Estimated by a model fitted to DFT

| Compound | Functional | Remark | Work of separation [J/m²] |
|---|---|---|---|
| P63/mmc Ti(0001) on a P4/mbm KAlF4(001) substrate | ML-predicted r2SCAN+rVV10 | this method failed a lab check: work of separation | 0.14 |
| P4/mmm FePt(001) on I4/mmm Ba2ZnN2(101) | ML-predicted r2SCAN+rVV10 | this method failed a lab check: work of separation | 0.59 |
| Fm-3m Th(111) on a P3121 GaPO4(0001) substrate | ML-predicted r2SCAN+rVV10 | this method failed a lab check: work of separation | 2.85 |
| film of RuAl(110) on PtSi(011) (MnP structure) | ML-predicted r2SCAN+rVV10 | this method has passed no lab check, and failed one on pairs that react | 3.14 |